spinel Li₂MgTi₃O₈ by ML-r2SCAN -> effective mass (holes) 6.0 m_e